Machine-learned estimates follow: all values approximate what the named method would give, and none is a calculation or measurement. Some random noise has been added.

Entry for Ru(0001)/SrO(001) with 2/3 ML of Cl between film and substrate (remark: not checked against measurements): estimated r2SCAN relaxed work of separation = 0.48 J m⁻².
If you need the relaxed work of separation for VC(110) covered first with 5.5 atoms/nm² of Al and then with Ba(110) (remark: this method has passed no lab check, and failed one on pairs that react), estimated r2SCAN+rVV10 gives about 2.17 J m⁻².
Property: separation energy per unit area (after relaxation, impurity kept on the side that minimizes the energy); system: Pt$_{3}$Sn(111) bonded to Pd-terminated PdCoO$_{2}$(0001) with 7.9 atoms/nm² of Mn in between (remark: not checked against measurements); estimated r2SCAN value: 3.8 J m⁻².
Next is the interface between Mo(110) and tetragonal zirconia-structured ZrO$_{2}$(001) containing S at a dose of 2.2e14 cm^-2 (remark: this method failed a lab check: a work of adhesion's change between two substrates), where estimated r2SCAN+rVV10 puts the interfacial work of separation (both surfaces relaxed, impurity retained by the one that binds it more strongly) at 1.6 J m⁻².
The predicted impurity-modified work of separation for V(110) on polar orthorhombic hafnia-structured ZrO$_{2}$(110) with 8.1 atoms/nm² of Mg trapped beneath the film (remark: this method failed a lab check: a work of adhesion's change between two substrates), using estimated r2SCAN+rVV10, is about 1.6 J m⁻².
Estimated r2SCAN puts the work of separation (relaxed separated slabs minus the joined interface, per unit area, with the impurity on its preferred side) for the Co(0001)/Si$_{2}$N$_{2}$O(110) stack with Cl impurities at 4.0e14 cm⁻² between the layers (remark: not checked against measurements) at about 0.7 J m⁻².
The estimated r2SCAN number for the work of separation of an overlayer of Os(0001) on B-terminated TiB$_{2}$(0001) with N at a coverage of 0.33 ML at the buried interface (remark: not checked against measurements) is about 2.28 J m⁻².
Q: What is the estimated r2SCAN relaxed interfacial work of separation for the interface between Ta(110) and MgAl$_{2}$O$_{4}$(001) containing O at a dose of 3.1e14 cm^-2 (remark: not checked against measurements)? A: 0.5 J m⁻².
The value we adopt for the estimated r2SCAN relaxed separation energy per unit area of Sb(0001) deposited over C at 9.8 atoms per nm² on Hf-terminated HfB$_{2}$(0001) (remark: not checked against measurements) is 0.86 J m⁻².
This section concerns Re(0001) on La$_{2}$SiO$_{5}$($\bar{1}$01) with 1/3 ML of H between them (remark: not checked against measurements), whose interfacial work of separation in estimated r2SCAN is 0.69 J m⁻².
For the relaxed work of separation of the Sn(100)/Hf-terminated SrHfO$_{3}$(101) interface after the addition of S at 3.0 atoms per nm² (remark: not checked against measurements), estimated r2SCAN yields about 0.5 J m⁻².
In the estimated r2SCAN+rVV10 description of Rh(111) on Li$_{2}$O(111) with O at a dose of 9.9e14 cm^-2 trapped beneath the film (remark: this method failed a lab check: a work of adhesion's change between two substrates), the relaxed separation work (lower of the values for leaving the impurity on the film or on the substrate) is 1.0 J m⁻².
As for Pd(111) in contact with baddeleyite-structured HfO$_{2}$(111) across an interface containing 4.1e14 atoms/cm² of C (remark: not checked against measurements), the relaxed adhesion energy (work per area to split the interface, minimized over which surface keeps the impurity) with estimated r2SCAN comes out at 0.63 J m⁻².
